C6H18SnMnN4Sb2O5 (P-1) by ML-r2SCAN+rVV10 => mean electron effective mass 2.27 m_e
CdAl4As4Se (R3m), H atom occupying a Se lattice site, under the most favorable growth conditions for the defect by ML-r2SCAN with HSE06 band edges (remark: further charges may be stable) => formation energy with Fermi level in mid gap 1.46 eV
CBr4 (C2/c), (131) surface by ML-r2SCAN+rVV10 => ionization energy 6.79 eV
amorphous Zr0.6Sr0.4O1.6/GaN insulator-semiconductor interface by ML-r2SCAN with hybrid band edges (remark: a learned potential made the glass; this method failed a lab check) => electron barrier 1.77 eV
Ag2LiBrCl2 (Cmc21) by ML-r2SCAN+rVV10 => hole mass 3.02 m_e
amorphous Al23.2Zn10.5Ga8.4O57.9 by ML-r2SCAN+rVV10 (remark: a learned potential made the glass) => formation energy -2.60 eV/atom
Si(100) covered by Mo8P5, with segregated La by ML-r2SCAN with HSE06 band edges (remark: this method failed a lab check) => electron barrier 0.34 eV
ZrSn2O6 (C2/c) by ML-DFT (r2SCAN) (remark: without LO-TO splitting) => highest zone-center phonon frequency 804 cm-1
CaCdP2O7 (P-1) by ML-DFT (r2SCAN) => electronic permittivity by r2SCAN 2.88
BiCd2O2(NbO4) (Cmc21) by ML-hybrid DFT (HSE06) => estimated band gap 3.86 eV
Bi2Se3 monolayer supported on PdBi2 by ML-r2SCAN+rVV10 => unrelaxed work of separation 0.40 J/m²
As2Te2S (P21/c), 300 K by ML-r2SCAN+rVV10 => isotopically pure lattice thermal conductivity 1.73 W/(m K)
ZnO/Al0.3125Ga0.6875N on In0.1875Ga0.8125N(0001) by ML-HSE06 with spin–orbit coupling (remark: this method failed a lab check) => electron barrier from the first layer into the second 0.62 eV
In0.125Ga0.875As/Zn0.625Cd0.375S on Ge(110) by ML-HSE06 with spin–orbit coupling (remark: this method failed a lab check) => hole barrier from the first layer into the second 1.56 eV
SnO monolayer supported on Co(10-10) by ML-r2SCAN+rVV10 => unrelaxed work of separation 1.62 J/m²
CuGe2 (Fddd), (010) facet by ML-DFT (r2SCAN) => work function 4.61 eV
GaS monolayer supported on VS2 by ML-r2SCAN+rVV10 with HSE06 band edges (remark: this method failed a lab check) => electron barrier 1.96 eV
amorphous Si14.8Bi11.6Ti5.3Hf3.5O64.7 by ML-r2SCAN+rVV10 (remark: a learned potential made the glass) => formation energy -2.64 eV/atom
SiC (carborundum) (P63/mmc), Ni atom occupying a C lattice site by ML-r2SCAN with HSE06 band edges (remark: further charges may be stable) => transition level above valence band (+1/0) 1.03 eV
GaN(10-10) covered by HfSn by ML-DFT (r2SCAN) => interface energy -0.18 J/m²
amorphous arsenic-antimony-selenium (53 at.% As, 20 at.% Sb and 27 at.% Se) by ML-r2SCAN+rVV10 (remark: a learned potential made the glass) => Young's modulus 23.9 GPa
Os3B2 (P4/mbm) by ML-DFT (r2SCAN) (remark: without LO-TO splitting) => highest zone-center phonon frequency 667 cm-1
ordered Ga0.75Al0.25N (P-43m) by ML-hybrid DFT (HSE06) => electronic permittivity 4.91
amorphous Hf16.2Ti12Y6.2O65.6 by ML-r2SCAN with HSE06's shift (remark: a learned potential made the glass; this method failed a lab check) => estimated Tauc gap 4.34 eV
body-centered cubic elemental gallium (Im-3m), isolated Se impurity by ML-DFT (r2SCAN) => heat of solution from its element 0.55 eV
GaB26As27 (F-43m), (110) facet by ML-DFT (r2SCAN) => ionization energy 5.29 eV
amorphous Ti14.5Y13Al9.6O62.9 by ML-r2SCAN+rVV10 (remark: a learned potential made the glass) => formation energy -3.52 eV/atom
IrAg2Mg8 (Immm) by ML-DFT (r2SCAN) => estimated band gap 0.00 eV
Cd(0001) on ZnF2(110) (rutile structure) by ML-r2SCAN+rVV10 (remark: this method failed a lab check) => work of separation 0.50 J/m²
Ca2AlTiSi2O9F (P1) by ML-DFT (r2SCAN) (remark: without LO-TO splitting) => highest zone-center phonon frequency 1009 cm-1
Cu (copper), isolated Ga impurity by ML-DFT (r2SCAN) => heat of solution from its element -0.45 eV
BeO (beryllia) (P63mc) by ML-DFT (r2SCAN) => mean lattice thermal conductivity with one isotope of each element at 300 K by the Boltzmann equation in r2SCAN 279 W/(m K)